At the ML model of the study of a defect (r2SCAN, against HSE06's band edges) level, H<sub>i</sub> in Tl<sub>2</sub>SiTe<sub>4</sub> (No. 14) (remark: further charges may be stable) shows a defect's formation energy in mid-gap, under the growth that favours it of 1.28 eV. According to ML-r2SCAN+rVV10, Sr5PoSe4 (I4/m) has a hole mass of 0.72 m_e. At the ML-HSE06 hybrid DFT level, Al on P's site in CaIr2P2 (P3221) (remark: further charges may be stable) shows a transition level above valence band (0/-1) of 0.00 eV. According to an ML model of a dielectric-dependent hybrid + SOC, a La<sub>0.5</sub>Y<sub>0.5</sub>Al<sub>0.5</sub>In<sub>0.5</sub>O<sub>3</sub>/CaGeO<sub>3</sub> heterostructure, (001) orientation, at the in-plane lattice constant of La<sub>0.5</sub>Bi<sub>0.5</sub>Al<sub>0.75</sub>Sc<sub>0.25</sub>O<sub>3</sub> (remark: this method failed a lab check) has a hole barrier from the first layer into the second of 0.19 eV. According to ML-r2SCAN meta-GGA, the (11-1) surface of W-Ni compound WNi<sub>2</sub> (No. 12) has a work function of 4.89 eV. At the ML-r2SCAN+rVV10 with HSE06 band edges level, MgAl<sub>2</sub>O<sub>4</sub>(001) with a Co(0001) overlayer shows an electron barrier of 3.30 eV. According to ML-r2SCAN+rVV10 with HSE06 band edges, I<sub>Sc</sub> in sodium magnesium scandium telluride (NaMgScTe<sub>3</sub>) (No. 160) (in the growth that favours it most) (remark: further charges may be stable) has a formation energy with Fermi level in mid gap of 2.09 eV. At the ML-HSE06 + SOC level, Al0.5Ga0.5As0.6875Sb0.3125/Al0.25Ga0.75As0.75Sb0.25 on In0.4375Ga0.5625P(001) (remark: this method failed a lab check) shows an electron barrier from the first layer into the second of -0.03 eV. According to ML-r2SCAN+rVV10, melt-quenched amorphous (SiO<sub>2</sub>)<sub>0.728</sub>(TiO<sub>2</sub>)<sub>0.123</sub>(ZrO<sub>2</sub>)<sub>0.123</sub>(B<sub>2</sub>O<sub>3</sub>)<sub>0.026</sub> (remark: a learned potential made the glass) has a formation energy of -3.05 eV/atom. According to ML-r2SCAN with HSE06 band edges, Pt2Ge on Si(111) (remark: this method failed a lab check) has an electron barrier of 0.73 eV. According to ML-r2SCAN meta-GGA, La3Sc3AlO3 (P21/m) has a shear modulus of 37.8 GPa. At the ML-HSE06 hybrid DFT level, cesium thallium manganese chloride (Cs<sub>2</sub>Tl<sub>2</sub>MnCl<sub>6</sub>) (No. 12) shows an estimated band gap of 4.29 eV. According to ML-r2SCAN+rVV10, melt-quenched amorphous Si<sub>0.5</sub>Al<sub>0.43</sub>P<sub>0.07</sub>O<sub>0.728</sub>N<sub>0.728</sub> (remark: a learned potential made the glass) has a density of 2.95 g/cm³. According to ML-r2SCAN meta-GGA, CaMg<sub>2</sub>SiFe<sub>2</sub> (No. 1) has a formation energy of -0.05 eV per atom. According to ML-RPBE, the (001) surface of Ti-Be-Bi compound Ti<sub>4</sub>Be<sub>3</sub>Bi (No. 129) has an adsorption energy of H by RPBE of -0.53 eV. According to ML-r2SCAN+rVV10, Sb<sub>2</sub>Te(0001)/Zr<sub>2</sub>Ni(110), fit 4 (remark: this method failed a lab check) has a work of separation of 2.79 J/m².